Properties of Na2Mg0.5Ca0.5C2O6
ML-estimated average volume per atom: 11.00 Å³ per atom
Properties of Ta8MoH18N6Cl2O4
ML-estimated average volume per atom: 10.47 Å³ per atom